Surrogate-model predictions

At the ML-estimated r2SCAN+rVV10 level, Fd-3m ScNi2(100) on P4/nmm InBi(001) shows an interfacial work of separation of 2.31 J m⁻². According to ML-estimated r2SCAN+rVV10, TiAl(001)/Ca₂SnO₄(010) (remark: this method failed a lab check: work of separation) has an interfacial work of separation of 4.52 J m⁻². At the ML-estimated r2SCAN+rVV10 level, Pd₃Sn(110)/Sr₃GeO(100) (remark: this method failed a lab check: work of separation) shows an interfacial work of separation of 2.27 J m⁻². According to ML-estimated r2SCAN+rVV10, Pt₂Ge₃(100)/V₃B₄(112) has an interfacial work of separation of 3.07 J m⁻². At the ML-estimated r2SCAN+rVV10 level, In(001)/Ca₃SnO(110) (remark: this method failed a lab check: work of separation) shows an interfacial work of separation of 1.15 J m⁻². According to ML-estimated r2SCAN+rVV10, Bi₂Al₄O₉(100)/AlInAs₂(112) [zincblende (110)] has an interfacial work of separation of 0.72 J m⁻². At the ML-estimated r2SCAN+rVV10 level, HoTl(110)/Nb₅Si₃(101) shows an interfacial work of separation of 2.84 J m⁻². According to ML-estimated r2SCAN+rVV10, TiN(100)/Mg(101̄1) has an interfacial work of separation of 1.59 J m⁻². According to ML-estimated r2SCAN+rVV10, ScAl₃(110)/SrRuO₃(100) has an interfacial work of separation of 3.49 J m⁻². According to ML-estimated r2SCAN+rVV10, Pd₂B(010)/NbB₂(0001) has an interfacial work of separation of 4.39 J m⁻². According to ML-estimated r2SCAN+rVV10, Pr(0001)/tetragonal GeO₂(100) (remark: this method failed a lab check: work of separation) has an interfacial work of separation of 3.08 J m⁻². At the ML-estimated r2SCAN+rVV10 level, TiN(001) on NaTaO3(010) (orthorhombic perovskite structure) (remark: this method failed a lab check: a work of adhesion's change between two substrates) shows an interfacial work of separation of 1.14 J m⁻². At the ML-estimated r2SCAN+rVV10 level, LiCl(100)/ScAlN₂(100) [wurtzite (11-20)] shows an interfacial work of separation of 0.66 J m⁻². According to ML-estimated r2SCAN+rVV10, In(101) bonded to Pd-terminated PdCoO₂(0001) (remark: this method has passed no lab check, and failed one on pairs that react) has an interfacial work of separation of 3.59 J m⁻². According to ML-estimated r2SCAN+rVV10, Al(100)/Ca₄Al₆O₁₃(100) (remark: this method failed a lab check: work of separation) has an interfacial work of separation of 0.74 J m⁻². At the ML-estimated r2SCAN+rVV10 level, CoAl(110)/MgMoN₂(0001) (remark: this method failed a lab check: work of separation) shows an interfacial work of separation of 2.06 J m⁻².